Surrogate-model predictions

* I4/m Nb5Se4(100) on P42/nmc ZrO2(101): estimated r²SCAN+rVV10 (remark: this method failed a lab check: work of separation) work of separation 0.6 J/m²
* HfMo₂(110) (Fd3̄m) on an AgAlTe₂(110) (I4̄2d) substrate: estimated r²SCAN+rVV10 (remark: this method failed a lab check: work of separation) work of separation 2.5 J/m²
* Co(111) (Fm3̄m) on a MoSi₂(001) (I4/mmm) substrate: estimated r²SCAN+rVV10 work of separation 4 J/m²
* Pt₂Si(101) (I4/mmm) on a ScAs(100) (Fm3̄m) substrate: estimated r²SCAN+rVV10 work of separation 1.8 J/m²
* Sn(100) (I4₁/amd) on a Pd₃S(001) (Cmcm) substrate: estimated r²SCAN+rVV10 work of separation 2.6 J/m²
* Nb(100) (Im3̄m) on a NbGa₃(101) (I4/mmm) substrate: estimated r²SCAN+rVV10 work of separation 3.9 J/m²
* R-3c InF3(10-14) on P63/mmc GaSe(0001): estimated r²SCAN+rVV10 work of separation 0.4 J/m²
* VIr₃(110) (Pm3̄m) on a Bi₂S₃(100) (Pnma) substrate: estimated r²SCAN+rVV10 (remark: this method failed a lab check: work of separation) work of separation 2.3 J/m²
* TlInSe₂(110) (I4/mcm) on a HgF₂(110) (Fm3̄m) substrate: estimated r²SCAN+rVV10 work of separation 1.4 J/m²
* AuSn(101̄1) (P6₃/mmc) on a ScAuSn(100) (F4̄3m) substrate: estimated r²SCAN+rVV10 (remark: this method failed a lab check: work of separation) work of separation 2 J/m²
* Cu(110) (Fm3̄m) on a ScVO₄(100) (I4₁/amd) substrate: estimated r²SCAN+rVV10 (remark: this method failed a lab check: work of separation) work of separation 0.9 J/m²
* Fd-3m LaNi2(110) on Pnma Cd2GeAs4(001): estimated r²SCAN+rVV10 (remark: this method failed a lab check: work of separation) work of separation 2 J/m²
* I-4 ZnAl2Te4(100) on Fm-3m LiBr(100): estimated r²SCAN+rVV10 work of separation 0.1 J/m²
* Bi₂Ru₂O₇(111) (Fd3̄m) on a GeSb₂Te₄(0001) (R3̄m) substrate: estimated r²SCAN+rVV10 (remark: this method failed a lab check: work of separation) work of separation 0.6 J/m²
* Ti₆O(0001) (P3̄1c) on a NaO(101̄0) (P6̄2m) substrate: estimated r²SCAN+rVV10 (remark: this method failed a lab check: work of separation) work of separation 4.3 J/m²
* Mo(110)/ε-TaN-type TaN(101̄1): estimated r²SCAN+rVV10 (remark: this method has passed no lab check, and failed one on pairs that react) work of separation 4.1 J/m²